All values below are estimates from a machine-learned model of what the named method would give, not calculations or measurements. Some random noise has been added.

For a substitutional indium atom placed at the a-Zr₀.₇La₀.₃O₁.₈₅-on-Si(001) interface (remark: an idealized interface; a learned potential made the glass), the surrogate r2SCAN interfacial segregation energy (energy at the preferred interface site, taking the semiconductor interior as zero) is 0.01 eV.
Estimated complex binding energy (neutral defects, isolated defects minus complex) for Ru on Ge's site next to interstitial Hf in zinc-blende SiGe (F-43m, an ordered alloy) (surrogate HSE06): 1.91 eV.
Going by surrogate HSE06, the binding energy of the complex for neutral pair from neutral constituents (energy cost of separating the pair) for As on Ge's site next to Mo on Ge's site in diamond-cubic Ge (Fd-3m) should be about 2.1 eV.
Checked the surrogate r2SCAN work of separation (relaxed separated slabs minus the joined interface, per unit area, with the impurity on its preferred side) for Ta(110)/MoN(101̄0) with 1.2e15 atoms/cm² of manganese between film and substrate (remark: not checked against measurements) and got about 3.6 J/m2.
Evaluating the relaxed work of adhesion for NiGe(210) covered first with fluorine at an areal density of 9.0 nm^-2 and then with TiN(001) (remark: this method has passed no lab check, and failed one on pairs that react) with surrogate r2SCAN+rVV10 gives 0.55 J/m2.
Our surrogate r2SCAN estimate of the work of separation after relaxation for Fe(110)/NiGe(011) with 6.5e14 boron atoms per square centimetre between film and substrate (remark: not checked against measurements) is about 3.17 J/m2.
The entry for the interface between Mo(110) and Ni₂Si(100) containing magnesium at a dose of 7.7e14 cm^-2 (remark: not checked against measurements) records the surrogate r2SCAN work of separation (relaxed separated slabs minus the joined interface, per unit area, with the impurity on its preferred side) as 2.49 J/m2.
With exchange and correlation described by surrogate r2SCAN, the interfacial work of separation (both surfaces relaxed, impurity retained by the one that binds it more strongly) for Na(110) on B-ended ZrB₂(0001) with 9.0 atoms of chlorine per square nanometre trapped beneath the film (remark: not checked against measurements) is about 1.0 J/m2.
Modelling the TiAl(101)/La₂SiO₅(1̄01) stack with fluorine at a dose of 9.7e14 cm^-2 between the layers (remark: this method failed a lab check: a work of adhesion's change between two substrates) with surrogate r2SCAN+rVV10, one finds that the interfacial work of separation (both surfaces relaxed, impurity retained by the one that binds it more strongly) is about 0.6 J/m2.
Going by surrogate r2SCAN, the energy of segregation (dopant at the optimal interface site minus dopant in the semiconductor) for an extra oxygen atom between lattice sites sitting between the Ta₂AlC film and the Si(111) surface (remark: an idealized interface) should be about -0.38 eV.
Our surrogate r2SCAN estimate of the solute segregation energy (energy with the dopant at its preferred interface site less that with it in the semiconductor) for magnesium at a site normally held by Si sitting between the ZrGe₂ film and the SiGe(001) surface (remark: an idealized interface) is -1.7 eV.
The surrogate r2SCAN result for the best-site segregation energy of the PdGa/Si(111) heterointerface hosting the Ti_i defect (remark: an idealized interface) is -1.4 eV.
Surrogate HSE06 | the In_Sn–Zn_i complex in tetragonal tin monoxide | binding energy E_b (neutral defects, positive = bound) | 1.3 eV
The predicted segregation energy (dopant energy at the best interface site minus that inside the semiconductor) for an interface between ScSi and Si(111) containing zirconium at an interstitial site (remark: an idealized interface), using surrogate r2SCAN, is about -1.7 eV.
Within surrogate HSE06, the interstitial trapping energy (energy before capture minus energy after, neutral charge states throughout) for a cluster of three Te substituted next to a vacancy in Si after capturing a single cobalt interstitial comes to 1.4 eV.
If surrogate HSE06 is used for Nb replacing Ge next to Mn replacing Si in zinc-blende Si0.5Ge0.5 (ordered mixed crystal), the resulting pairing energy (positive means attraction) for neutral defects is about 2.8 eV.
